Values estimated by a neural network for materials that may not exist

| Formula | Symmetry | System | Theory | Formation energy [eV] |
|---|---|---|---|---|
| cubic CoGa | Pm-3m, No. 221 | neutral Co-site vacancy (VCo), Co-rich growth conditions | ML-r2SCAN | 0.25 |
| tetragonal HfSn3O5 | I4mm, No. 107 | neutral Hf-site vacancy (VHf), Hf-rich growth conditions | ML-r2SCAN | 10.78 |
| orthorhombic SrBiO(AcO3) | Pnma, No. 62 | neutral Bi-site vacancy (VBi), Bi-rich growth conditions | ML-r2SCAN | 5.07 |
| Li3Ag3BRh3S9 | P-1 | neutral Ag vacancy, Ag-rich | ML-r2SCAN | 0.74 |
| hexagonal Ir6Ga5B2 | P-62m, No. 189 | neutral Ga-site vacancy (VGa), Ga-rich growth conditions | ML-r2SCAN | 1.71 |
| tetragonal Be4AlV3Cr12 | I4/m, No. 87 | neutral Al-site vacancy (v_Al), Al-rich growth conditions | ML-r2SCAN | 3.28 |
| Sc2ZrS5 | Pnma | neutral Sc vacancy, Sc-rich | ML-r2SCAN | 7.09 |
| cubic lead pyrotantalate | Fd-3m, No. 227 | neutral O-site vacancy (VO), O-rich growth conditions | ML-r2SCAN | 3.68 |
| monoclinic GaGe3N5 | Pm, No. 6 | neutral Ga-site vacancy (VGa), Ga-rich growth conditions | ML-r2SCAN | 6.25 |
| tetragonal terbium pyrogermanate | P43212, No. 96 | neutral Tb-site vacancy (VTb), Tb-rich growth conditions | ML-r2SCAN | 15.47 |
| trigonal CaZrRuO6 | P-31c, No. 163 | neutral O-site vacancy (VO), O-rich growth conditions | ML-r2SCAN | 1.01 |
| tetragonal KTlCl4 | I4mm, No. 107 | neutral Tl-site vacancy (VTl), Tl-rich growth conditions | ML-r²SCAN+rVV10 | 4.18 |